Learned estimates of DFT results

We ran ML-r²SCAN on neutral v_V in Ca₅VP₄ (space group Cm, no. 8) and found that its change of the net moment by a vacancy is 1.844 μB. We ran ML-r2SCAN+rVV10 with HSE06 band edges on ZnTe(110) [F4̄3m]/Bi₂Sn₂O₇(110) [Fd3̄m] and found that its conduction offset (film less substrate) is 0.64 eV. We ran ML-r2SCAN+U on Zn₂CoCuRuF₁₂ (space group R3̄, no. 148) and found that its mean phonon frequency is 276 cm-1. When Tl2LuAl5Te10 (space group C2/m) is calculated with ML-HSE, the estimated least direct gap is 2.16 eV.